Ba8Al8SnGe3P16 (space group C2/m), at T = 300 K
functional: ML-r2SCAN+rVV10
phononic thermal diffusivity: 1.3 mm²/s

RbScS2 (space group R-3m), at T = 300 K
functional: ML-r2SCAN+rVV10
phononic thermal diffusivity: 2.9 mm²/s

Ra2Ti2NbCrO9 (space group Pc), at T = 300 K
functional: ML-r2SCAN+U
phononic thermal diffusivity: 1.5 mm²/s

Ba2Ti6O11N2 (space group C2/m), at 300 K
functional: ML-r²SCAN
phononic thermal diffusivity: 1.4 mm²/s

Rb3Zn2F7 (space group Cm), at 300 K
functional: ML-r²SCAN
phononic thermal diffusivity: 0.6 mm²/s

K7As10I (space group P-31m), at 300 K
functional: ML-r²SCAN
phononic thermal diffusivity: 0.4 mm²/s

Sr3CaSn4SeS3O8 (space group P-1), at T = 300 K
functional: ML-r²SCAN
phononic thermal diffusivity: 1.0 mm²/s

K2PtSe2 (space group Cmc21), at 300 K
functional: ML-r²SCAN
phononic thermal diffusivity: 1.4 mm²/s

BaCa2P2 (space group P-3m1), at 300 K
functional: ML-r2SCAN+rVV10
phononic thermal diffusivity: 3.3 mm²/s

GdSc(AsO4)2 (space group I-4m2), at T = 300 K
functional: ML-r²SCAN
phononic thermal diffusivity: 2.5 mm²/s

Ba3YGdS6 (space group R-3c), at 300 K
functional: ML-r2SCAN+rVV10
phononic thermal diffusivity: 1.5 mm²/s

Cs2Li2USe4 (space group C2/m), at T = 300 K
functional: ML-r2SCAN+rVV10
phononic thermal diffusivity: 1.2 mm²/s